Machine-learning estimates for possibly hypothetical materials (not simulated directly).

[ML-DFT (r2SCAN)] tetragonal BaCaZr₂O₆ in I4mm, no. 107: mean electron mass = 0.67 m_e
[ML-DFT (r2SCAN)] Y2Hf3MoO14 in Pm: mean electron mass = 5.3 m_e
[ML-r²SCAN+U] rhombohedral LaCoO₃ in R3̄c, no. 167: mean electron mass = 0.86 m_e
[ML-HSE06 + SOC] tetragonal CaCd₂NiO₄ in I4̄2m, no. 121: mean electron mass = 0.32 m_e
[ML-DFT (r2SCAN)] monoclinic Li₈Pu₂FeN₁₀O in Cm, no. 8: mean electron mass = 5.2 m_e
[ML-r²SCAN+U] Ti4Nb3O11 in R3c: mean electron mass = 6.2 m_e
[ML-r²SCAN+rVV10] tetragonal Ba₂TeSe₂ in I4/mmm, no. 139: mean electron mass = 0.39 m_e
[ML-r²SCAN+rVV10] SrZn3CO6 in P21/c: mean electron mass = 0.45 m_e